Estimated by a model fitted to DFT

## InSe(0001) [P6_3/mmc] covered by GdTaO4(010)
ML-r²SCAN+rVV10 results
work of separation W_sep: 0.29 J/m²

## Na2HgO2(001) covered by TaP(101)
ML-r²SCAN+rVV10 results
remark: this method failed a lab check: work of separation
work of separation W_sep: 1.2 J/m²

## NiSi2(110) covered by Cu3Sn(100)
ML-r²SCAN+rVV10 results
work of separation W_sep: 2.04 J/m²

## Te2O5(001) covered by Ir(100)
ML-r²SCAN+rVV10 results
remark: this method failed a lab check: work of separation
work of separation W_sep: 1.88 J/m²

## InN(10-10) covered by NiMnSb(111)
ML-r²SCAN+rVV10 results
remark: this method failed a lab check: work of separation
work of separation W_sep: 2.47 J/m²

## R-3m Ti5Al2C3(0001) on R-3m RbTmS2(0001)
ML-r²SCAN+rVV10 results
remark: this method failed a lab check: work of separation
work of separation W_sep: 0.35 J/m²

## Pnma Ni2Si(001) on Fm-3m PbF2(110)
ML-r²SCAN+rVV10 results
remark: this method failed a lab check: work of separation
work of separation W_sep: 0.84 J/m²

## Ho2O2Se(01-11) covered by Mg(10-11)
ML-r²SCAN+rVV10 results
remark: this method failed a lab check: work of separation
work of separation W_sep: 1.17 J/m²